monoclinic Ba₃SiS₅ [C2]
functional: ML-r²SCAN+rVV10
mean linear thermal expansion at 300 K: 16.0 ppm/K

Sc3Cu2Ni4Pd3 [P-6]
functional: ML-r²SCAN, quasi-harmonic to first order
mean linear thermal expansion at 300 K by r2SCAN: 12.5 10⁻⁶/K

tetragonal Yb₃Ag₂ [P4/mbm]
functional: ML-r²SCAN, quasi-harmonic to first order
mean linear thermal expansion at 300 K by r2SCAN: 16.3 10⁻⁶/K

Y3RhO6 [P21/m]
functional: ML-r²SCAN, quasi-harmonic to first order
mean linear thermal expansion at 300 K by r2SCAN: 7.4 10⁻⁶/K